Surrogate-model predictions

At the surrogate r²SCAN+rVV10 level, P4/mmm FePt(100) on Pnnm CuSe2(101) shows a work of separation of 2.41 J/m².

At the surrogate r²SCAN+rVV10 level, tetragonal PrOI(001) with a rhombohedral InSe(0001) overlayer shows a work of separation of 0.19 J/m².

At the surrogate r²SCAN+rVV10 level, orthorhombic CaTiO3(010) with a cubic ScPt3(100) overlayer (remark: this method failed a lab check: work of separation) shows a work of separation of 2.69 J/m².

At the surrogate r²SCAN+rVV10 level, hexagonal Hf5Ge3(10-10) with a cubic ZrRu(110) overlayer shows a work of separation of 4.35 J/m².

At the surrogate r²SCAN+rVV10 level, P63/mmc Ti2GaN(0001) on Pnma NiGe(011) shows a work of separation of 3.79 J/m².

According to surrogate r²SCAN+rVV10, rhombohedral YOF(01-12) with a rhombohedral YI3(0001) overlayer has a work of separation of 0.25 J/m².

According to surrogate r²SCAN+rVV10, hexagonal LaSeF(10-10) with a cubic AlAs(110) overlayer has a work of separation of 0.83 J/m².

According to surrogate r²SCAN+rVV10, tetragonal AgLaOS(001) with a hexagonal PtSn(10-10) overlayer (remark: this method failed a lab check: work of separation) has a work of separation of 1.42 J/m².

At the surrogate r²SCAN+rVV10 level, cubic Rb2Te(111) with a cubic Cu(100) overlayer (remark: this method failed a lab check: work of separation) shows a work of separation of 0.61 J/m².

At the surrogate r²SCAN+rVV10 level, rhombohedral KTbS2(10-14) with an orthorhombic Cs2S(001) overlayer shows a work of separation of 0.4 J/m².

At the surrogate r²SCAN+rVV10 level, cubic YRh2(111) with a hexagonal Ti2GaC(0001) overlayer shows a work of separation of 3.65 J/m².

At the surrogate r²SCAN+rVV10 level, hexagonal MoN(11-20) with a rhombohedral Bi4Se3(0001) overlayer shows a work of separation of 1.74 J/m².

At the surrogate r²SCAN+rVV10 level, cubic LaN(100) with an orthorhombic NiB(110) overlayer (remark: this method failed a lab check: work of separation) shows a work of separation of 2.71 J/m².

At the surrogate r²SCAN+rVV10 level, a Cu(001) coating on molybdenum disilicide-structured MoSi2(101) (remark: this method has passed no lab check, and failed one on pairs that react) shows a work of separation of 3.31 J/m².

At the surrogate r²SCAN+rVV10 level, cubic LaNi2(100) with a cubic ScS(100) overlayer shows a work of separation of 1.78 J/m².

According to surrogate r²SCAN+rVV10, cubic Ni3Ge(110) with a hexagonal TaB2(10-11) overlayer has a work of separation of 4.36 J/m².

According to surrogate r²SCAN+rVV10, Im-3m Cr(110) on Cmcm MgTi2O5(001) (remark: this method failed a lab check: work of separation) has a work of separation of 2.64 J/m².

According to surrogate r²SCAN+rVV10, a Rh(001) coating on B-terminated CuAl2-structured W2B(001) (remark: this method has passed no lab check, and failed one on pairs that react) has a work of separation of 5.36 J/m².

According to surrogate r²SCAN+rVV10, cubic ScPd3(110) with a cubic Pt(110) overlayer has a work of separation of 5.25 J/m².

At the surrogate r²SCAN+rVV10 level, cubic GdSb(100) with a cubic YRh2(111) overlayer shows a work of separation of 2.64 J/m².

At the surrogate r²SCAN+rVV10 level, hexagonal NbSi2(10-10) with a rhombohedral Ni3Se2(01-12) overlayer shows a work of separation of 2.05 J/m².

According to surrogate r²SCAN+rVV10, Pm-3m TiIr3(100) on P-6m2 WC(11-20) has a work of separation of 5.15 J/m².

According to surrogate r²SCAN+rVV10, tetragonal Ga2AsP(112) [zincblende (110)] with a monoclinic GdTaO4(001) overlayer has a work of separation of 0.78 J/m².

According to surrogate r²SCAN+rVV10, Pm-3m TiRe(100) on I-42m V3S(110) has a work of separation of 6.3 J/m².

According to surrogate r²SCAN+rVV10, R-3 CrI3(0001) on R-3m KYS2(0001) has a work of separation of 0.27 J/m².

At the surrogate r²SCAN+rVV10 level, monoclinic HfS3(001) with a TiSi2(111) [Fddd] overlayer (remark: this method failed a lab check: work of separation) shows a work of separation of 0.39 J/m².

According to surrogate r²SCAN+rVV10, P63/mmc Hf(10-11) on P63/mmc NiSb(10-11) has a work of separation of 3.76 J/m².

According to surrogate r²SCAN+rVV10, trigonal Rb2PtC2(10-10) with an orthorhombic Ca3Ti2O7(110) overlayer has a work of separation of 0.73 J/m².

According to surrogate r²SCAN+rVV10, P4/mbm YB4(001) on Fd-3m Bi2Ir2O7(100) has a work of separation of 3.63 J/m².

At the surrogate r²SCAN+rVV10 level, Pm-3m ScAl3(111) on Fm-3m Ag(100) shows a work of separation of 2.22 J/m².

According to surrogate r²SCAN+rVV10, an Al(111) coating on fluorite-structured PbF2(110) (remark: this method failed a lab check: a work of adhesion's change between two substrates) has a work of separation of 0.76 J/m².

According to surrogate r²SCAN+rVV10, cubic Mo3Si(110) with an orthorhombic RuB2(110) overlayer has a work of separation of 4.85 J/m².